At the ML-r²SCAN level, the (103) face of orthorhombic Rh2 Ru1 (#62) shows a work function of 4.97 eV.
At the ML-r²SCAN level, tetragonal Ce1 Ge2 Zn1 (#139) shows a formation energy of -0.56 eV per atom.
According to ML-r²SCAN, Zr2Ni on InGaAs2(110) has an interface energy of -0.53 J/m².
According to ML-r²SCAN, amorphous Fe6SiB3 (remark: a learned potential made the glass; the modulus is about 15% above a fully relaxed glass's) has a Young's modulus of 207 GPa.
At the ML-r2SCAN+rVV10 with HSE06 band edges level, a cubic LaMg3 (100) contact on trigonal Rb2PtC2 (10-10) (remark: this method failed a lab check) shows an electron barrier of 0.28 eV.
According to ML-r²SCAN, amorphous Ge23.1Si7.5Y3.4O66.1 (remark: a learned potential made the glass) has a static dielectric constant of 6.59.
At the ML-r2SCAN+rVV10 level, tetragonal Br8 K2 Pr1 Sc1 (#125) shows a mean electron effective mass of 6.2 electron masses.
According to ML-r²SCAN, K4MgBi2 (P-1) (at 300 K) has an isotopically pure lattice thermal conductivity of 0.47 W/(m K).
According to ML-r²SCAN, amorphous Sc25.6Zr12O62.4 (remark: a learned potential made the glass) has a static dielectric constant of 21.9.
According to ML-r²SCAN, trigonal Mg3 Mn9 Mo8 Ta4 (#143) has a shear modulus of 74 GPa.
According to ML-HSE06, amorphous Al26Si13.8La2.1O34.9N23.2 (remark: a learned potential made the glass) has a predicted gap with tail states of 4.13 eV.
According to ML-r2SCAN with HSE06 band edges, a missing Si atom in trigonal Ga1 O3 Si1 (#162) (growth conditions most conducive to defect formation) (remark: further charges may be stable) has a formation energy with Fermi level in mid gap of 7.21 eV.
According to ML-r²SCAN, a neutral missing Mg atom in hexagonal Al1 La1 Mg1 (#189) (Mg-rich) has a formation energy of 1.57 eV.
At the ML-r²SCAN level, the (101) face of tetragonal Al1 Pt3 (#140) shows a surface energy of 1.90 J/m².
At the ML-r²SCAN level, amorphous Al63Si32Ti5 oxide (remark: a learned potential made the glass) shows a predicted gap with tail states of 3.29 eV.
At the ML-r2SCAN with HSE06 band edges level, the ScNiSi/O-terminated diamond (110) metal-semiconductor junction (remark: this method failed a lab check) shows an electron barrier of 3.99 eV.
According to ML-r²SCAN, the ScPt/BP (001) metal-semiconductor junction has an interface energy of 0.68 J/m².
According to ML-r²SCAN, orthorhombic Fe2 Ni1 S6 Sn1 (#31) has an electronic permittivity by r2SCAN of 14.4.
According to ML-HSE06, the (1-10) face of triclinic Cd18 S1 Se19 Sn1 (#1) (from the bulk band edges) has an ionization potential of 6.19 eV.
According to ML-HSE06, monoclinic Bi1 I10 La1 O30 Rb4 (#5) has a predicted band gap of 4.58 eV.
According to ML-HSE06, Sr4FeSbO8 (Cmmm) has a predicted band gap of 3.58 eV.
At the ML-r2SCAN+rVV10 level, amorphous Nb69Ta14Ga11Ti6 oxide (remark: a learned potential made the glass) shows a density of 4.67 g/cm³.
At the ML-r2SCAN+rVV10 level, amorphous C45B36N12Si7 at 3.049 g/cm³ (remark: a learned potential made the glass) shows a Young's modulus of 477 GPa.
At the ML-r²SCAN level, the (051) face of orthorhombic Br2 Li1 O4 Sb3 (#38) shows a surface energy of 0.37 J/m².